Estimates, from a fitted model

For each compound: ML-estimated electron affinity E_A [eV]; ML-estimated melting point [K]; ML-estimated fundamental band gap [eV]
Ge0.9771Si0.0199Se: 4.12 850 1.20
AgTbS$_2$ (P2$_1$/c, #14): 3.94 1500 2.16
As$_5$Sb$_3$Zn$_3$: 4.38 830 0.66
CI$_3$PbO$_2$F$_5$: 4.34 510 2.42
Cd$_3$Sb$_{1.98}$As$_{0.02}$: 4.02 750 0.28
Al$_3$P$_3$N$_8$: 2.15 1700 5.21
Ag$_2$SnGeSe$_4$: 4.58 870 1.16
CdGe$_3$Bi$_2$Te$_7$: 4.26 770 0.43
CaHN: 1.46 1100 3.26
HgGeSe$_3$: 4.64 870 1.73
NiLi$_2$Se$_3$O$_8$: 3.14 930 3.89
CsCu$_{0.1}$Au$_{0.9}$: 1.66 780 2.15
Tl$_6$CaSe$_4$: 3.36 960 0.92
Cs2Cu2GeSe4: 1.89 1100 2.00
Sn$_{2.8}$Cd$_{1.2}$P$_{2.65}$: 4.02 860 0.86
Rb9Nd2Br15: 1.05 960 5.30